ML-r2SCAN meta-GGA predicts that orthorhombic Ni4CuGa3 intermetallic in #65 has an intraband plasma frequency of 5.65 eV.